* glassy Se-As-Ti (36 at.% As and 17 at.% Ti, balance Se): ML-r²SCAN with HSE06's shift (remark: a learned potential made the glass; this method failed a lab check) estimated E_Tauc 1.4 eV